Values estimated by a neural network for known or invented materials (not simulated directly).

melt-quenched amorphous 56.8ZrO₂-24.9SiO₂-11.2Al₂O₃-7.1La₂O₃ (mol%) | an ML model of a learned potential | volumetric mass density: 4.45 g cm⁻³
Bi₄Fe₂O₉ [Pc, no. 7] | ML-r²SCAN+U | hole eff. mass: 4.5 m0
SrCl₂(111)/RbCl(110) interface | ML-r²SCAN+rVV10 (remark: this method failed a lab check) | interfacial work of separation: 0.29 J/m²
Ta₂Se(001) contact on BaZrO₃(100) | ML-r²SCAN+rVV10 with HSE06 band edges (remark: this method failed a lab check) | electron injection barrier: 2.37 eV
(1 0 0)-oriented C₄Lu₅ surface [Pnma, no. 62] | ML-PBEsol | work function Φ: 2.92 eV
melt-quenched amorphous Ge₃₆Ta₄₅S₁₉ | ML-r²SCAN with HSE06's shift (remark: a learned potential made the glass; this method failed a lab check) | estimated Eg (Tauc): 2.31 eV
amorphous La₂Zr₂O₇/monolayer MoSe₂ | ML-r²SCAN with hybrid band edges (remark: a learned potential made the glass; this method failed a lab check) | CBO (barrier for electrons): 2.85 eV
AgAl₉Fe₂Rh₁₄Sc₂ [P4/mmm, no. 123] | ML-r²SCAN, from the Fermi surface | mean plasma frequency: 3.03 eV
BaCa₂N₂ [P6₃/mmc, no. 194] | ML-r2SCAN | elastic shear modulus: 26.3 GPa
Ge₂S₆SnSr [C2/c, no. 15] | ML-r²SCAN+rVV10 | CBM effective mass: 0.82 m0
CoSbTe₃ [Pnma, no. 62] | ML-r²SCAN+rVV10 | enthalpy of formation: -0.11 eV/atom
monolayer ZrNCl/Pd(100) interface | ML-r²SCAN+rVV10 with HSE06 band edges (remark: this method failed a lab check) | electron injection barrier: 0.20 eV
double-layer AgNiTe₄ | ML-r²SCAN+rVV10 (remark: this method failed a lab check) | work of adhesion: 0.569 J/m²
CrCuF₆ [R-3, no. 148] | ML-r2SCAN | estimated bandgap energy: 0.27 eV
Hg₃Pd₂ [P4/nmm, no. 129] | ML-r²SCAN+rVV10 | plasma frequency: 5.76 eV
crystalline Ru3AlN4 on amorphous Al2O3 | ML-r2SCAN (remark: a learned potential made the glass; this method failed a lab check) | eWF: 4.05 eV